Estimated by a model fitted to DFT

Within estimated HSE06, the Zr-on-Mo substitution in the first coordination shell of one Na atom in place of a host Mo atom in 2H-MoS2 (remark: shallow levels aren't counted) is found to have a -1/-2 level, VBM-referenced of 0.23 eV. Within ML-predicted HSE06, a complex of La at a site normally held by Hf and one In atom in place of a host Hf atom at nearest-neighbour separation in monoclinic HfO2 (remark: shallow levels aren't counted) is found to have a position of the +1/0 level above the VBM of 0.35 eV. One Si atom in place of a host Ga atom paired with Be occupying one Ga site at nearest-neighbour distance in InGaZnO4 [P2/m] (an ordered alloy) was studied in ML-predicted HSE06 (remark: shallow levels aren't counted), where its transition level for +1/0 relative to the VBM equals 0.49 eV. Within estimated HSE06, Be on La's site next to Sb on La's site in hexagonal La2O3 (remark: shallow levels aren't counted) is found to have a ε(-1/-3) referenced to the valence band edge of 4.29 eV.